These calculated values have been blurred a little, so none is exact.

Next is a WSTe/gallium selenide heterobilayer (remark: this method failed a lab check: barrier for holes), where approximate r²SCAN+rVV10 with HSE06 band edges puts the band offset VBM(GaSe) − VBM(WSTe) at about -1.8 eV.
Here the pairing energy (positive means attraction) for (N_Ge–O_i)^× from N_Ge^× + O_i^× for the N_Ge–O_i center in germanium is given by approximate DFT-HSE06 as 0.70 eV.
If approximate r²SCAN+rVV10 with HSE06 band edges is used for a cubic tantalum carbide (100) contact to perovskite yttrium scandate (001) (remark: this method failed a lab check: a barrier's change between two metals on one substrate), the resulting p-type SBH is 3.66 eV.
Evaluating the pairing energy (positive means attraction) for neutral pair from neutral constituents for Ba on Hf's site next to Ba on Hf's site in monoclinic HfO2 (P21/c) (remark: the host may rearrange around Ba_Hf(0)) with approximate DFT-HSE06 gives 2.14 eV.
Going by approximate DFT-r2SCAN, the E(d = 4.54 Å) − E(nearest pair) for q = +2 (lowest found) for the Be_Ga–V_N center in gallium nitride should be 1.2 eV.
According to approximate DFT-r2SCAN, the migration barrier for 3D diffusion for interstitial vanadium diffusion in GeSi (F-43m, #216, ordered zinc-blende, 2+ charge state, unpaired electrons: 3) equals about 1.40 eV.
The approximate DFT-r2SCAN segregation energy relative to bulk silicon for gallium substituted for germanium or silicon at the interface of Ge grown on Si(111) (1.95·10¹⁴ at./cm²) is -0.48 eV.
The short answer is that the approximate DFT-HSE06 migration barrier for 3D diffusion for zinc-vacancy-assisted migration of zinc-site beryllium in zinc selenide (2- charge state) is about 1.8 eV.
Density functional theory with approximate DFT-HSE06 puts the pairing energy (positive means attraction) for neutral pair from neutral constituents for the Si_Hf–Ta_Hf center in HZO (Pc, #7, chemically ordered alloy) at 0.06 eV.
The approximate DFT-r2SCAN data give the E(d = 4.5 Å) − E(nearest pair) for q = -2 (lowest found) for the Ge_Ga–V_Ga center in gallium nitride as 0.6 eV.
